Estimated by a model fitted to DFT

1. I4/mmm TiH2(101) on Pm-3m NbRh3(100): ML-r2SCAN+rVV10 interfacial work of separation 3.92 J/m²
2. YB2(11-20) (P6/mmm) covered by ScGe2(021) (Cmcm): ML-r2SCAN+rVV10 interfacial work of separation 2.48 J/m²
3. Bi2SiO5(110) (Cmc2_1) covered by RuB2(110) (Pmmn): ML-r2SCAN+rVV10 (remark: this method failed a lab check: work of separation) interfacial work of separation 1.81 J/m²
4. Mg(0001) on top of TaN-ended ε-Fe2N-structured Ta2N(10−11): ML-r2SCAN+rVV10 (remark: this method has passed no lab check, and failed one on pairs that react) interfacial work of separation 1.99 J/m²
5. Fm-3m Co(111) on Fd-3m LaNi2(111): ML-r2SCAN+rVV10 interfacial work of separation 2.96 J/m²
6. Bi2Te3(0001) (R-3m) covered by Fe4N(100) (Pm-3m): ML-r2SCAN+rVV10 (remark: this method failed a lab check: work of separation) interfacial work of separation 2.07 J/m²
7. SrN2O6(100) (Pa-3) covered by Si(100) (Fd-3m): ML-r2SCAN+rVV10 interfacial work of separation 1.58 J/m²
8. TaAs2(10-1) (C2/m) covered by TmTl(111) (Pm-3m): ML-r2SCAN+rVV10 interfacial work of separation 2.24 J/m²
9. RuAl(110) on TiO2-ended SrTiO3(001) (cubic perovskite structure): ML-r2SCAN+rVV10 (remark: this method failed a lab check: a work of adhesion's change between two substrates) interfacial work of separation 1.69 J/m²
10. Ga2AsP(100) (P-4m2) [zincblende (110)] covered by Sb(0001) (R-3m): ML-r2SCAN+rVV10 (remark: this method failed a lab check: work of separation) interfacial work of separation 0.42 J/m²
11. SrTiN2(001) (P4/nmm) covered by LuMg(100) (Pm-3m): ML-r2SCAN+rVV10 (remark: this method failed a lab check: work of separation) interfacial work of separation 2.22 J/m²
12. CuZn(110) on top of tugarinovite-structured WO2(111): ML-r2SCAN+rVV10 (remark: this method has passed no lab check, and failed one on pairs that react) interfacial work of separation 1.49 J/m²
13. Cmcm CaAg(001) on P6/mmm YSi2(10-10): ML-r2SCAN+rVV10 interfacial work of separation 1.82 J/m²
14. R-3m Bi3Se4(0001) on I4/mmm Bi2O2Se(112): ML-r2SCAN+rVV10 (remark: this method failed a lab check: work of separation) interfacial work of separation 0.31 J/m²
15. P4/mbm Ta3B2(110) on P4/mmm PdHg(101): ML-r2SCAN+rVV10 interfacial work of separation 3.57 J/m²
16. CuBSe2(101) (I-42d) covered by Ge(110) (Fd-3m): ML-r2SCAN+rVV10 interfacial work of separation 1.23 J/m²